{"formula": "Ge₅O₄S(100)", "sg": "Imm2", "case": "from the bulk band edges", "xc": "ML-HSE06", "ionization energy [eV]": 5.32}
{"formula": "Na(110)/BN(110) (zinc blende structure)", "xc": "ML-r²SCAN+rVV10", "remark": "this method failed a lab check", "work of separation [J/m²]": 0.53}
{"formula": "amorphous Al57Si27Dy16 oxide", "xc": "an ML model of a learned potential", "density [g/cm³]": 3.39}
{"formula": "NbHfO₃N", "sg": "P2₁", "xc": "ML-HSE06", "remark": "without LO-TO splitting", "top optical phonon [cm-1]": 841}